ML-HSE06 with spin–orbit coupling predicts that the junction between In0.4375Al0.375Ga0.1875As0.875Sb0.125 and Al0.875Ga0.125As0.1875Sb0.8125, coherently strained to (001)-oriented GaAs0.0625Sb0.9375 (remark: this method failed a lab check) has a band offset VBM(In0.4375Al0.375Ga0.1875As0.875Sb0.125) − VBM(Al0.875Ga0.125As0.1875Sb0.8125) of -0.10 eV.
ML-r²SCAN gives Y6Ge3MoW2O24 (space group Cc) (remark: without LO-TO splitting) a maximum zone-center phonon frequency (no LO-TO splitting) of 924 1/cm.
ML-r²SCAN predicts that NiNb2Cu (space group P4/mmm) has a compression modulus of 190 GPa.
ML-r²SCAN on a learned potential's paths gives diffusion of interstitial copper in hexagonal Cu3Sn (space group P63/mmc) (path: the easiest) an activation energy for migration of 0.09 eV.
ML-r²SCAN gives tetragonal Ta5Pd (space group P4/mmm) a compression modulus of 211 GPa.
ML-r²SCAN+rVV10 predicts that amorphous Ge0.94Sr0.06O1.94 (remark: a learned potential made the glass) has a density (d) of 3.87 g/cc.
ML-r²SCAN gives FeGa4P4S (space group R3m) a static k value of 12.9.
ML-r²SCAN gives monoclinic Rb3CeSc2Se6 (space group C2/m) a lattice contribution to the thermal conductivity at room temperature (directional average, single isotope per element, r2SCAN + BTE) of 2.28 W m-1 K-1.
ML-r²SCAN predicts that CuH21C25SN10 (space group P-1) (remark: without LO-TO splitting) has a maximum zone-center phonon frequency (no LO-TO splitting) of 3337 1/cm.
ML-r²SCAN+rVV10 with HSE06 band edges gives the cubic BaO(100)/tetragonal Pb2ZrTiO6(110) [perovskite (100)] heterointerface a band offset VBM(BaO) − VBM(Pb2ZrTiO6) of -0.32 eV.
ML-r²SCAN+rVV10 with HSE06 band edges gives Au(100)/1L-SnSe (remark: this method failed a lab check) an n-type barrier height of 0.85 eV.
ML-HSE06 with spin–orbit coupling predicts that GaAs/GaAs0.5625P0.4375 on InP(110) (remark: this method failed a lab check) has a band offset VBM(GaAs) − VBM(GaAs0.5625P0.4375) of 0.09 eV.
ML-HSE06 predicts that tetragonal BaRu(BO3)2 (space group P4/n) has a predicted band-gap energy of 2.12 eV.
ML-r²SCAN with HSE06's shift gives amorphous Ti45La25Si21Ba9 oxide (remark: a learned potential made the glass; this method failed a lab check) a predicted Tauc gap energy ET of 4.46 eV.
ML-HSE06 predicts that a gold dopant on a gallium site in tetragonal Ag2InGaTe4 (space group I-4) (remark: further charges may be stable) has a trap level Et − Ev (+1/0) of 0.01 eV.
ML-r²SCAN predicts that orthorhombic BiGa(LaO3)2 (space group Pmn21) has a static k value of 31.0.
ML-evGW0 gives tetragonal Ba3CoON2 (space group P4/mmm) a predicted band-gap energy of 1.64 eV.
ML-r²SCAN+rVV10 gives the (0 1 0) facet of monoclinic CaSi2S5 (space group C2/m) a γ_surf of 0.33 J/m².
ML-r²SCAN gives the (2 1 0) facet of orthorhombic CsLaS2 (space group Pnnm) a γ_surf of 0.36 J/m².
ML-r²SCAN with HSE06 band edges predicts that a magnesium dopant on a scandium site in monoclinic Ca2ScSbO6 (space group P21/c) (remark: further charges may be stable) has a trap level Et − Ev (0/-1) of 1.08 eV.
ML-HSE06 gives a lithium dopant on an indium site in orthorhombic InBN2 (space group Pna21) (remark: further charges may be stable) a trap level Et − Ev (0/-1) of 0.48 eV.
ML-r²SCAN predicts that the (1 1 0) facet of cubic BaZrNbZn4Ag2 (space group F-43m) has a γ_surf of 1.00 J/m².
ML-r²SCAN predicts that hexagonal Ni2Si3 (space group P63/mmc) has a Drude plasma energy ħΩ_p of 6.42 eV.
ML-r²SCAN0 predicts that tetragonal tribarium silicate (Ba3SiO5) (space group I4/mcm) has a high-frequency relative permittivity of 3.24.
ML-HSE06 predicts that amorphous Si50Al40Sc10 oxynitride with 11% N (remark: a learned potential made the glass) has a predicted band gap (tail states included) of 4.74 eV.
ML-DD-r²SCANH with spin-orbit coupling gives orthorhombic SrCa2CdS4 (space group Cmmm) a predicted band-gap energy of 3.88 eV.
ML-r²SCAN gives amorphous Sc53B47 oxynitride with 48% N (remark: a learned potential made the glass) a DC dielectric constant of 14.6.
ML-r²SCAN+rVV10 predicts that amorphous Cu71Al26Ni3 oxynitride with 50% N (remark: a learned potential made the glass) has an E-modulus of 100 GPa.
ML-r²SCAN gives the (1 0 1) facet of orthorhombic CdSe2O5 (space group Pbcn) a γ_surf of 0.33 J/m².
ML-r²SCAN predicts that the (0 1 0) facet of orthorhombic BaZnH4 (space group Cmcm) (from the bulk band edges) has an ionisation energy of 5.45 eV.
ML-HSE06 on a learned potential's paths predicts that diffusion of interstitial cadmium in orthorhombic cadmium telluride (CdTe) (space group Pnma) (ion charge: 2, path: the easiest) has an activation energy for migration of 0.35 eV.
ML-r²SCAN+U gives the (0 0 1) facet of tetragonal Rb4Ni3F10 (space group I4/mmm) an ionisation energy of 5.30 eV.